README: all listed values are machine-learned estimates of what the stated method would give and should not be cited as calculations or measurements. Some random noise has been added.

Applied to a layer of Rh(111) on a substrate of corundum-structured Al2O3(0001) with 1.3e15 atoms/cm² of S sandwiched between them (remark: this method failed a lab check: a work of adhesion's change between two substrates), ML-predicted r2SCAN+rVV10 gives the relaxed work of separation (impurity left on the energetically preferred surface) as 0.4 J/m2.
With ML-predicted DFT (r2SCAN), the work of adhesion (energy per area to part the interface into relaxed surfaces, leaving the impurity where the energy is lower) for an overlayer of In(101) on LiF(110) with 7.5e14 atoms/cm² of C at the buried interface (remark: not checked against measurements) is 0.4 J/m2.
The ML-predicted DFT (r2SCAN) number for the relaxed separation work (lower of the values for leaving the impurity on the film or on the substrate) of the Fe(110)/MgSiN2(100) interface with an amount of N equivalent to 0.64 ML (remark: not checked against measurements) is 1.7 J/m2.
What does ML-predicted r2SCAN+rVV10 give for the relaxed work of separation (cost per unit area of detaching the film, with the impurity on the more favourable face) of the TiN(001)/LiTaO3(11-20) boundary decorated with 0.17 ML of C (remark: this method failed a lab check: a work of adhesion's change between two substrates)? 1.39 J/m2.
Density functional theory with ML-predicted DFT (r2SCAN) puts the relaxed work of separation (cost per unit area of detaching the film, with the impurity on the more favourable face) for the Os(0001)/CaF2(111) interface after the addition of 4.5 H atoms per square nanometre (remark: not checked against measurements) at 0.1 J/m2.
When Ti(0001) bonded to ZnF2(100) with 1/2 ML of Zr in between (remark: this method has passed no lab check, and failed one on pairs that react) is treated with ML-predicted r2SCAN+rVV10, the relaxed film-substrate work of separation is 2.6 J/m2.
Result for the interface between Pd(111) and tetragonal zirconia-structured HfO2(101) containing 4.5 Mn atoms per square nanometre (remark: not checked against measurements), ML-predicted DFT (r2SCAN) level, relaxed work of separation (impurity left on the energetically preferred surface): 1.23 J/m2.
According to ML-predicted r2SCAN+rVV10, the relaxed separation work (lower of the values for leaving the impurity on the film or on the substrate) for Ru(0001) in contact with Sr-terminated SrSnO3(010) across an interface containing a sheet density of 1.3e15 H atoms per cm² (remark: this method failed a lab check: a work of adhesion's change between two substrates) equals about 0.9 J/m2.
